To the reader: each result here is what a machine-learned model estimates the named functional would give, not a calculation or measurement. Some random noise has been added.

The value we adopt for the surrogate hybrid DFT (HSE06) interstitial detachment energy (cost of moving the added interstitial far from the cluster, all species neutral) of an extra H atom between lattice sites attached to the dopant-decorated vacancy Ga2V in silicon-I is 2.4 eV.
Property: binding energy (positive means attraction) for neutral pair from neutral constituents; system: a Sc–Mo defect pair (Sc_i–Mo_Si) in elemental silicon-I; surrogate hybrid DFT (HSE06) value: 1.85 eV.
For the complex binding energy (neutral defects, positive = bound) of a substitutional magnesium atom complexed with a vanadium interstitial in Ge, surrogate hybrid DFT (HSE06) yields 1.7 eV.
In this work, the binding energy (positive if they attract) (between neutral defects) for O on Ge's site next to interstitial Nb in diamond-cubic Ge (Fd-3m) at the surrogate hybrid DFT (HSE06) level is 2.62 eV.
Surrogate hybrid DFT (HSE06) predicts the pairing energy (> 0 is attractive) for neutral pair from neutral constituents for the (F<sub>Si</sub> + N<sub>i</sub>) complex in zinc-blende SiGe (an ordered alloy) to be about 2.1 eV.
If you need the sequential binding energy (energy with which the preformed neutral cluster holds one further neutral interstitial) for elemental silicon (Si) containing the Zr_i defect attached to the P2V complex, surrogate hybrid DFT (HSE06) gives 2.9 eV.
The entry for a cluster of one In and two Si substituted next to a vacancy in diamond-cubic germanium records the surrogate hybrid DFT (HSE06) full dissociation energy (cost of separating the cluster into a vacancy and individual dopants, all neutral) as 1.7 eV.
